According to ML-r2SCAN, a dilute Mn solute in bcc Mo has a heat of solution from its element of 0.24 eV.